Estimates, from a fitted model

Columns: ML-estimated characteristic Debye temperature [kelvins]; ML-estimated bulk modulus [GPa]; ML-estimated volume per atom [Å³]
Re3Ge6.3Ga0.7: 421 175 15.48
Ba3Fe2Si3O12: 425 94 14.44
TmGa5Co: 363 99 16.93
MnGeEr2: 251 75 22.0
Ge0.99Cu0.01Si2: 493 86 20.9
CaAu3Al2: 233 101 18.79
Tl2Ni3: 231 105 15.76
Cu0.06Zn0.94O: 414 140 11.85
GdAuAs2 [P4/nmm]: 224 92 20.4
NbRhAuC: 278 218 13.60
K0.2375Li0.7125Ni1.86Se2 [I4/mmm]: 224 44.7 17.89
La3In13Ni4: 237 74 22.1
MnI: 151 21.9 29.2
YCu0.9Co2.1: 307 110 15.39
YbGa3: 260 70 19.13
Nb2CoTe4: 200 53 23.7
Ge2SiMo5: 500 235 14.65
Bi2Sm [P-3m1]: 155 56 30.0
LaFe4Nb12 [Im-3]: 320 168 17.18
La2As3O10: 412 111 13.42
Bi2Ni: 158 54 23.3
SrIr0.2Rh1.8: 241 122 18.90
Be3As2: 495 83 14.31
K8CeO6: 322 42.0 20.2
ZrTlRh2: 276 173 16.77
Ca3.81Ho0.19Bi3: 178 41.4 31.7
Sc6PdS2: 327 89 19.67
Cs11DySC4Cl4N: 120 15.4 35.5
NdCr2Si2C: 495 141 14.31
Cu2MgSe4Sn: 238 56 23.8
NdCu4N: 308 126 13.90
Si3Mo3.06Tc1.94: 447 245 13.92